Estimates for ideal, clean interfaces

compound; functional; remark; ideal work of separation [J/m²]
VTc(110)/Cu₂SnTe₃(010) junction; ML-predicted r2SCAN+rVV10; -; 2.23
LaCd(110)/AlAs(110) junction; ML-predicted r2SCAN+rVV10; this method failed a lab check: work of separation; 1.8
Rb₂HgO₂(001)/Rb₂Te(110) junction; ML-predicted r2SCAN+rVV10; -; 0.19
Pbam Ru5Si3(010) on Pnma NiGe(001); ML-predicted r2SCAN+rVV10; -; 3.06